Estimates, from a fitted model

For each compound: ML-estimated band gap [eV]; ML-estimated bulk modulus B [GPa]; ML-estimated thermal conductivity [W/(cm K)]; ML-estimated volume per atom [Å^3]
HoFe0.66Cr0.34O3 is 1.90 184 0.0321 11.27
NaS6Ti2Y is 1.08 45.0 0.0111 20.8
Eu0.4Ba0.6N0.95 is 0.76 71 0.0287 20.6
NaP2S6Sc is 2.57 25.4 0.0165 22.8
CeAs2H2O6 is 3.08 44.3 0.0215 13.51
Bi4Ge3Se12 is 0.76 35.7 0.0071 26.9
Na0.5Cr0.08Ge0.92Pb1.75S4 is 1.74 31.9 0.0060 24.8
Na0.7Li0.3BF5 is 7.47 16.1 0.0195 12.64
Sr3Bi2 is 0.46 33.6 0.0102 38.3
Sb0.995Si0.005Se is 0.75 38.9 0.0090 27.6
Mn2BeGa2Se4S4 is 2.14 45.9 0.0201 22.3
Zn5.72GaSn0.28O8 is 3.08 148 0.100 11.74
LiNb0.4O3Ta0.6 is 4.05 129 0.0370 10.55
Bi2Cl2CrO11 is 2.95 36.5 0.0111 14.81
CdInAsSe0.94S0.06 is 0.86 54 0.0395 28.0
orthorhombic CdNa2S4Si (Pmn21) is 3.31 36.6 0.0136 23.4
BiSnTe3 is 0.17 35.4 0.0062 33.2
Ba2Cd0.85Zn0.15S3 (Pnma) is 2.99 46.6 0.0099 27.7
BiNbO6Sr2 is 2.88 115 0.0123 14.75
NaVCuO4 is 2.00 70 0.0254 11.88
Ce2CoMnO6 is 1.22 162 0.0276 11.71
SSe5Sr6 is 3.75 48.1 0.0480 29.8
AlP2Rb3 is 1.58 20.4 0.0106 33.0
tetragonal La2NbS8V (I41/a) is 1.52 58 0.0137 23.3
Li2.2As0.4Se0.6 is 2.40 33.4 0.0335 16.97
As2Li4S11Sn2Zn2 is 2.43 31.6 0.0134 21.4
orthorhombic Ba3Ho2P4S15.7O0.3 (Pbcn) is 3.31 33.8 0.0091 24.7
CsPbI0.68Br2.32 is 2.26 13.9 0.00233 40.3
Be0.07Cd0.93Te is 1.67 43.1 0.0228 32.4
AlTe0.9Bi0.1 is 1.59 30.8 0.0241 29.3
F10RhSb6 is 2.84 32.0 0.0115 18.10
Pb0.2Co0.2Ca0.3Sr0.3MoO4 is 2.38 73 0.0159 13.92